Predictions of a model fitted to DFT for materials that may not exist

Within ML-r²SCAN+rVV10, rhombohedral germanium telluride (11-20) with a triclinic Te3SeO8(001) overlayer (remark: this method failed a lab check) is found to have a work of separation of 0.2 J/m².
Within ML-r²SCAN+rVV10 with HSE06 band edges, orthorhombic platinum digermanide (010) deposited on hexagonal molybdenum disulfide (0001) (remark: this method failed a lab check) is found to have an electron barrier of 0.5 eV.
Within ML-DFT-r2SCAN, Hf2Nb7VN10 in Pm, #6 is found to have a bulk modulus of 301 GPa.
the (110) Mg2WO5 surface in C2/m, #12 was studied in ML-DFT-r2SCAN, where its adsorption energy of H by r2SCAN equals 0.8 eV.
a film of VPd2 on zinc oxide (000-1) was studied in ML-DFT-r2SCAN, where its interface energy equals 0.1 J/m².
Within ML-r²SCAN+rVV10 with HSE06 band edges, cubic titanium nitride (100) deposited on monoclinic boron carbide (010) (remark: this method failed a lab check) is found to have an electron barrier of 2.4 eV.
SiTaO4 in Cm, #8 was studied in ML-r²SCAN+U, where its hole mass equals 3.1 m_e.
Within ML-r²SCAN+rVV10 with HSE06 band edges, single-layer bismuth telluride supported on gold(111) (remark: this method failed a lab check) is found to have an electron barrier of -0.6 eV.
titanium dioxide (100) (P42/mnm) with a trigonal GST(0001) overlayer was studied in ML-r²SCAN+rVV10 (remark: this method failed a lab check), where its work of separation equals 0.3 J/m².
single-layer gallium(II) sulfide supported on rhodium(100) was studied in ML-r²SCAN+rVV10 with HSE06 band edges (remark: this method failed a lab check), where its electron barrier equals 1.0 eV.
POBrF2 in Pnma, #62 was studied in ML-HSE06+D3, where its formation energy equals -2.0 eV/atom.
Cl vacancy in InBi2O4Cl in P4/mmm was studied in ML-DFT-HSE06 (remark: further charges may be stable), where its transition level above valence band (+1/0) equals 2.5 eV.